formula, symmetry, functional, remark, predicted bandgap energy [eV]
Rb3La2PuTe6, C2/m, ML-r2SCAN+rVV10, -, 0.9
Bi₄B₂Se₂O₇, No. 166, ML-rev-vdW-DF2, -, 1.1
Mg₁₇NiGa₁₁, No. 8, ML-r2SCAN meta-GGA, -, 0.0
Si₂Te₉Pb₁₆, No. 97, ML-r2SCAN meta-GGA, -, 0.2
Sb₄Te₃Se₃, No. 8, ML-rev-vdW-DF2, -, 0.1
Gd₈Pd₃Ag, No. 123, ML-r2SCAN meta-GGA, -, 0.0
Hf₅MgSc₄N₁₀, No. 164, ML-r2SCAN meta-GGA, -, 0.0
FrYZnSe₃, No. 63, ML-r2SCAN+rVV10, -, 2.6
Li₂CeCl₆, No. 136, ML-r2SCAN+rVV10, -, 1.6
Zr6AuBi2, P-62m, ML-r2SCAN meta-GGA, -, 0.0
YMg₅Ga₁₀Co₁₁Ir₃, No. 156, ML-r2SCAN meta-GGA, -, 0.0
AlHPo, Cm, ML-r2SCAN+rVV10, -, 2.0
Hg₄SeS₃, No. 121, ML-r2SCAN meta-GGA, -, 0.0
Ba₂Li₂BRu₂F₁₇, No. 5, ML-r2SCAN meta-GGA, -, 0.7
Zr₄VIr₅, No. 123, ML-r2SCAN meta-GGA, -, 0.0
ZnBe₂Te₃, No. 119, ML-r2SCAN meta-GGA, -, 2.2
InZr₄Sn₃Te₄, No. 111, ML-r2SCAN meta-GGA, -, 0.0
LuMg₂O₂(BO₃), No. 55, ML-r2SCAN+rVV10, -, 5.0
In₃AlP₄, No. 215, ML-r2SCAN meta-GGA, -, 1.7
Al₇Cr₃Te₁₄, No. 147, ML-r2SCAN+rVV10, -, 0.0
Sc₃ReSi₃, No. 62, ML-r2SCAN meta-GGA, -, 0.0
Y2V2O2Se3, R-3m, ML-r2SCAN meta-GGA, -, 1.4
Sc₂PAl₂, No. 12, ML-r2SCAN meta-GGA, -, 0.0
PSe, No. 139, ML-r2SCAN+rVV10, -, 0.0
Sc₄PTe₂S, No. 10, ML-r2SCAN meta-GGA, -, 0.0
Mn₃V₄Ge, No. 122, ML-r2SCAN meta-GGA, -, 0.0
NbSe₂Br₂, No. 12, ML-r2SCAN+rVV10, -, 1.1
Sr₂Mn₅Ni₂Se₆S₄, No. 30, ML-r2SCAN meta-GGA, -, 0.0
Li₂₅Zr₁₂CN₂₃, No. 8, ML-r2SCAN meta-GGA, -, 1.9
C₁₅H₁₈N₂O₅, No. 2, ML-r2SCAN+rVV10, -, 2.6
Ho₂AlS, No. 166, ML-r2SCAN+rVV10, 4f levels left out, 0.0
Pd₁₄Ni, No. 136, ML-r2SCAN meta-GGA, -, 0.0